Neural-network predictions for real and hypothetical materials.

ML-DD-RSH-CAM with spin-orbit coupling gives cubic RaAs2O6 [Pa-3] a predicted energy band gap of 5.95 eV.
ML-DD-RSH-CAM predicts that an Al atom occupying a Ge lattice site in monoclinic Ge7Si9 [Pm] (remark: further charges may be stable) has an ε(0/-) − E_v of 0.00 eV.
ML-r2SCAN+rVV10 predicts that triclinic Al2MgTe3Se [P1] has a predicted energy band gap of 2.53 eV.
ML-r2SCAN+rVV10 gives a neutral Se vacancy in orthorhombic SnZnRb2Se4 [Fddd] (under selenium-rich conditions) an energy of formation of 1.65 eV.
ML-r2SCAN meta-GGA predicts that Ag3MnS4 [I-42m] (remark: without LO-TO splitting) has a highest optical phonon frequency at Γ of 371 cm⁻¹.
ML-r2SCAN meta-GGA gives rhombohedral Ta2Na2TeO9 [R3c] a predicted energy band gap of 3.25 eV.
ML-r2SCAN+rVV10 with HSE06 band edges predicts that hexagonal Co(0001) deposited on cubic ZnSe(110) (remark: this method failed a lab check) has a φ_Bn of 0.47 eV.
ML-r2SCAN meta-GGA gives the Zn impurity in Rh at T = 600 K a Gibbs energy of GB segregation of -0.24 eV.
ML-HSE06 + spin-orbit coupling gives ZnS0.0625Te0.9375/Hg0.0625Cd0.9375Se on GaAs(001) (remark: this method failed a lab check) a band offset CBM(second layer) − CBM(first layer) of -1.35 eV.
ML-r2SCAN meta-GGA predicts that monoclinic CuY3O6 [P2/m] has a m_h of 2.00 m₀.
ML-r2SCAN with HSE06's shift gives non-crystalline Ti0.54Zr0.24Bi0.18Pb0.04O1.87 (remark: a learned potential made the glass; this method failed a lab check) a predicted optical gap E_opt from Tauc extrapolation of 3.83 eV.
ML-r2SCAN meta-GGA gives Na3PaGe2Te3S3 [C2/m] an average electron effective mass of 14.6 m₀.
ML-r2SCAN+rVV10 predicts that non-crystalline Ge36S47Te17 (remark: a learned potential made the glass) has a dens. of 3.65 g cm⁻³.
ML-HSE06 hybrid DFT gives tetragonal Hf2Mg3S7 (101) [I4/mmm] (from the bulk band edges) an ionization potential of 6.19 eV.
ML-r2SCAN+rVV10 predicts that amorphous Hf54Zn46 oxynitride with 7% N (remark: a learned potential made the glass) has a dens. of 8.17 g cm⁻³.
ML-r2SCAN meta-GGA gives orthorhombic AlTiAs2 [Pmn21] a mean linear CTE at 300 K of 8.4 ppm/°C.
ML-RPBE predicts that the (001) surface of Ti8Re3Sn2C5 [P2/m] has an OOH adsorption energy using the revised PBE functional of Hammer, Hansen and Nørskov of 3.66 eV.
ML-r2SCAN meta-GGA gives Zn and V on each other's sites in ZnV2O6 [C2/m] (charge: 0) a formation energy of a close antisite pair of 2.31 eV.
ML-HSE06 + spin-orbit coupling predicts that an InAs1−xPx (x = 0.0625)/AlxGa1−xSb (x = 0.875) heterostructure, coherently strained to (001)-oriented InP (remark: this method failed a lab check) has a band offset VBM(first layer) − VBM(second layer) of -0.41 eV.
ML-r2SCAN+rVV10 with HSE06 band edges gives zinc-blende ZnTe(110)/tetragonal AlGaAs2(100) [zincblende (110)] a band offset VBM(film) − VBM(substrate) of -0.07 eV.
ML-r2SCAN meta-GGA gives a neutral O vacancy in Ca5Nb4O15 [P-3m1] (O-rich) an energy of formation of 5.58 eV.
ML-r2SCAN with HSE06 band edges predicts that HfMo2 on β-Ga2O3(100) (remark: this method failed a lab check) has a φ_Bn of 0.24 eV.
an ML model of the study of adsorption in HSE06 (starting from r2SCAN's structures) predicts that tetragonal Zr3P (110) [P42/n] has a HSE06 adsorption energy of H of -1.14 eV.
ML-r2SCAN+rVV10 with HSE06 band edges predicts that Bi2Te3 monolayer on a NbC(100) electrode (remark: this method failed a lab check) has a φ_Bn of -0.86 eV.
ML-HSE06 hybrid DFT predicts that K4CeS4 [C2/m] has a predicted energy band gap of 2.31 eV.
ML-HSE06 hybrid DFT predicts that tetragonal ZrSbAs3O12 [I-4] has an optical dielectric constant of 3.13.
ML-r2SCAN with HSE06 band edges gives an Y interstitial in orthorhombic W3Y18La4O42 [I212121] (growth conditions giving the lowest defect formation energy) (remark: further charges may be stable) a defect formation energy at mid-gap of 0.54 eV.
ML-r2SCAN meta-GGA predicts that hexagonal AlTaB4 [P6/mmm] has a free-carrier plasma frequency of 4.99 eV.
ML-r2SCAN meta-GGA predicts that tetragonal In10Sc9La9 [I-42m] has a predicted energy band gap of 0.00 eV.
ML-HSE06 hybrid DFT predicts that monoclinic AlGa2LiS3 [P2/c] has a predicted energy band gap of 1.20 eV.
ML-r2SCAN+rVV10 gives orthorhombic SnCa2Se3 [Immm] (remark: without LO-TO splitting) a highest optical phonon frequency at Γ of 197 cm⁻¹.
ML-r2SCAN meta-GGA predicts that orthorhombic Co3Ti8Si2 [Cmce] has an enthalpy of formation of -0.42 eV atom⁻¹.